Estimates from a network trained on simulations for materials that may not exist:

When Al2Mg4La (space group Cmmm, no. 65) is calculated with ML-r2SCAN, the longitudinal speed of sound is 5.66 km s⁻¹.
We ran ML-r2SCAN on Pd5GaAl7Y (space group Cmmm, no. 65) and found that its longitudinal speed of sound is 5.53 km s⁻¹.
We ran ML-r2SCAN on Ag3Fe6Mg5Ca12As10 (space group Pnnm, no. 58) and found that its longitudinal speed of sound is 5.02 km s⁻¹.
We ran ML-r2SCAN on Sc3P2O (space group P-3m1, no. 164) and found that its longitudinal speed of sound is 7.78 km s⁻¹.
We ran ML-r2SCAN on RhCuPdLa (space group R3m, no. 160) and found that its longitudinal speed of sound is 4.11 km s⁻¹.
When CrFeO8Re (space group P1, no. 1) is calculated with ML-r2SCAN, the longitudinal speed of sound is 3.54 km s⁻¹.
We ran ML-r2SCAN on Ag2CaBSe4 (space group P2/m, no. 10) and found that its longitudinal speed of sound is 3.85 km s⁻¹.
We ran ML-r2SCAN on Ca9Sb3N2 (space group P-3m1, no. 164) and found that its longitudinal speed of sound is 5.26 km s⁻¹.
When Bi2La4N (space group I-42d, no. 122) is calculated with ML-r2SCAN+rVV10, the longitudinal speed of sound is 3.50 km s⁻¹.
We ran ML-r2SCAN on Cu9Cr2ScHo6O18 (space group P63/mcm, no. 193) and found that its longitudinal speed of sound is 5.41 km s⁻¹.
We ran ML-r2SCAN on Sn3WP6O24 (space group R3, no. 146) and found that its longitudinal speed of sound is 5.37 km s⁻¹.
When Ni2RhAl3 (space group P4/mmm) is calculated with ML-r2SCAN, the longitudinal speed of sound is 6.77 km s⁻¹.
When Au3Ni2Y (space group Pca21, no. 29) is calculated with ML-r2SCAN, the longitudinal speed of sound is 3.95 km s⁻¹.
We ran ML-r2SCAN on Mn2FSi3 (space group Pmm2) and found that its longitudinal speed of sound is 6.61 km s⁻¹.
We ran ML-r2SCAN+rVV10 on SnBeSb2 (space group I-42d, no. 122) and found that its longitudinal speed of sound is 4.23 km s⁻¹.
When La2VGe4Pd5 (space group I4/mmm) is calculated with ML-r2SCAN, the longitudinal speed of sound is 4.62 km s⁻¹.
We ran ML-r2SCAN on Mo3V5 (space group P4/mmm, no. 123) and found that its longitudinal speed of sound is 5.77 km s⁻¹.
When Al4Ga2Cs (space group C2/m, no. 12) is calculated with ML-r2SCAN, the longitudinal speed of sound is 4.25 km s⁻¹.
When Rh6Mn6V (space group Imm2, no. 44) is calculated with ML-r2SCAN, the longitudinal speed of sound is 5.53 km s⁻¹.
We ran ML-r2SCAN on NbWPt6 (space group P-6m2) and found that its longitudinal speed of sound is 4.74 km s⁻¹.
When AgPdY (space group I4mm, no. 107) is calculated with ML-r2SCAN, the longitudinal speed of sound is 4.05 km s⁻¹.
When SnIn3Pd2Th2 (space group Cm, no. 8) is calculated with ML-r2SCAN, the longitudinal speed of sound is 3.83 km s⁻¹.
We ran ML-r2SCAN on Ho2Mo3P4 (space group P21/c) and found that its longitudinal speed of sound is 5.83 km s⁻¹.
We ran ML-r2SCAN+U on SrCo2Nb2O8 (space group C2/c) and found that its longitudinal speed of sound is 5.59 km s⁻¹.